Estimated by a model fitted to DFT

[ML-r2SCAN+rVV10] Fd-3m LaRu2(111) on Fm-3m PbTe(111) (remark: this method failed a lab check: work of separation): ideal work of separation (W_sep) = 2.2 J m⁻²
[ML-r2SCAN+rVV10] Ti2O3(11-20)/TiO2(100) (P42/mnm) (remark: this method failed a lab check: work of separation): ideal work of separation (W_sep) = 3.1 J m⁻²
[ML-r2SCAN+rVV10] Pt(001) on MoSi2(001) (molybdenum disilicide structure) (remark: this method has passed no lab check, and failed one on pairs that react): separation work = 5.3 J m⁻²
[ML-r2SCAN+rVV10] Zr(0001) coating on LaGaO3(120) (remark: this method failed a lab check: a work of adhesion's change between two substrates): separation work = 2.9 J m⁻²
[ML-r2SCAN+rVV10] ThN(111)/LiPd(0001): ideal work of separation (W_sep) = 3.8 J m⁻²
[ML-r2SCAN+rVV10] P4/mmm TaRu(101) on Pnma BaSi2O5(100) (remark: this method failed a lab check: work of separation): ideal work of separation (W_sep) = 1.1 J m⁻²
[ML-r2SCAN+rVV10] MoC(11-20)/Ni3S2(10-11): ideal work of separation (W_sep) = 2.7 J m⁻²
[ML-r2SCAN+rVV10] SiTe2(10-10)/Ag2BaS2(0001) (remark: this method failed a lab check: work of separation): ideal work of separation (W_sep) = 0.4 J m⁻²
[ML-r2SCAN+rVV10] Nb2B3(010)/GeSb2Te4(0001) (remark: this method failed a lab check: work of separation): ideal work of separation (W_sep) = 2.1 J m⁻²
[ML-r2SCAN+rVV10] YZn(100)/Cr3Si(100): ideal work of separation (W_sep) = 3.4 J m⁻²
[ML-r2SCAN+rVV10] HoTl(100)/Ti(10-10): ideal work of separation (W_sep) = 3.2 J m⁻²
[ML-r2SCAN+rVV10] LaMg2(100)/δ-NbN(100): ideal work of separation (W_sep) = 2.1 J m⁻²